Learned estimates of DFT results for known or invented materials (not simulated directly)

At the ML-r2SCAN+U+rVV10 level, K2MnSnCl6 (space group P-1) shows a CBM effective mass of 1.0 m₀. According to ML-DFT-r2SCAN, Mg on 6H-SiC(0001) has an interfacial energy of 1.1 J m⁻².